AlAu$_3$Ga$_2$ (space group No. 65) by ML-r²SCAN → cohesive energy with spin-orbit coupling 3.51 eV/atom